a tetragonal RbAgO(110) slab (#139) was studied in ML-r²SCAN+rVV10, where its ionization potential equals 3.39 eV.

a tetragonal CaHfN2(102) slab (#96) was studied in ML-r2SCAN meta-GGA, where its ionization potential equals 3.30 eV.

Within ML-r2SCAN meta-GGA, the (320) surface of ZnSnP2 (Pna21) is found to have an ionization potential of 5.32 eV.

The (001) surface of GdHCl2 (P21/m) was studied in ML-r²SCAN+rVV10, where its ionization potential equals 7.54 eV.

Within ML-r2SCAN meta-GGA, a trigonal BaSrPt2O6(20-21) slab (#164) is found to have an ionization potential of 4.01 eV.

The (001) surface of Na2Ac2Ti2Hg2O9 (P4/nmm) was studied in ML-r2SCAN meta-GGA, where its ionization potential equals 4.99 eV.

Within ML-r2SCAN meta-GGA, a rhombohedral Ba2Cu3SbO6(11-20) slab (#167) is found to have an ionization potential of 3.54 eV.

a triclinic K9Rb2TiCo3O9(001) slab (#2) was studied in ML-r2SCAN meta-GGA, where its ionization potential equals 1.46 eV.